Formula  Symmetry  Functional  Result
SrAl2  P63/mmc  ML-r2SCAN  resistivity × MFP, worst axis 20.2 ×10⁻¹⁶ Ω m²
S6Sc2Se3V  Cmcm, no. 63  ML-r2SCAN+rVV10  cohesive energy with SOC 4.44 eV/atom
MnH2C4O4  C2/c  ML-r2SCAN  specific heat c_v at 298 K 0.823 J/(g K)
Al3NbTi4  P4/mmm, no. 123  ML-r2SCAN  lowest principal unscreened plasma frequency 1.66 eV